Estimates, from a fitted model

# ML-estimated Debye temperature θ_D [K]; ML-estimated volume per atom [Å³]
LaAl$_{13}$: 440, 18.50
BaTi$_{2}$Al$_{2}$O: 350, 19.25
Be$_{3}$Fe$_{2}$Si$_{6}$O$_{18}$ [P6/mcc]: 700, 11.48
Eu$_{0.33}$Zr$_{0.67}$Pd$_{3}$P: 230, 16.00
Eu$_{4}$Bi$_{3}$: 160, 35.6
La$_{2}$ZnAsSe$_{6}$ [P2$_{1}$/c]: 230, 25.3
Se$_{5}$RhBi: 190, 23.7
Mg$_{0.95}$Mn$_{0.05}$Br$_{2}$: 200, 26.7